These calculated values have been blurred a little, so none is exact.

In approximate HSE06 hybrid DFT, the E$_m$ along [0 0 1] associated with Ta migration by the interstitial mechanism in HfO2 (Pca21, polar orthorhombic, charge +5) is about 2.73 eV.
The value we adopt for the approximate r2SCAN meta-GGA three-dimensional migration energy of P$_{i}$ migration in cubic magnesium oxide (Fm$\bar{3}$m, rock-salt, q=+3) is about 1.88 eV.
Note that the approximate r2SCAN meta-GGA three-dimensional migration energy for Sb migration by the interstitial mechanism in CdTe (F-43m, zinc-blende, charge +3) is about 0.28 eV.
Result for Br migration by the interstitial mechanism in GeO2 (P3121, α-quartz, charge +1), approximate HSE06 hybrid DFT level, E$_m$ along [0 0 1]: 0.84 eV.
